Machine-learning estimates, not calculations

Crystal  Method  Remark  Work of separation W$_{sep}$ [J/m2]
Ru(0001)/Ta-terminated Ta$_{2}$N(10$\bar{1}$1) (ε-Fe2N type) interface  ML-predicted r²SCAN+rVV10  this method has passed no lab check, and failed one on pairs that react  5.4
β-W(100) grown on TmTl(100)  ML-predicted r²SCAN+rVV10  -  3.8
Fm-3m Co2FeAl(100) on Fd-3m Co3O4(100)  ML-predicted r²SCAN+rVV10  this method failed a lab check: work of separation  3.3
FeB(110) grown on Nd$_{2}$O$_{2}$Se(0001)  ML-predicted r²SCAN+rVV10  this method failed a lab check: work of separation  1.3